* Ni15Ge2O19 in #162: ML-r2SCAN meta-GGA formation enthalpy -1.3 eV/atom